Estimates, from a fitted model

# ML-estimated enthalpy of formation [eV/atom]; ML-estimated characteristic Debye temperature [kelvin]; ML-estimated polycrystalline bulk modulus [GPa]
BaTiW3O12 -2.60, 328, 81
CaV2Cl12 -1.40, 179, 11.8
SmO2 -3.27, 418, 167
In0.58Pd1.42 -0.53, 262, 152
Co3Au 0.07, 319, 174
MgTl2F4 -2.63, 224, 41.3
Mn2.9Sn0.1O4 -2.02, 483, 158
Ba15ZnH7N11 -0.74, 198, 37.0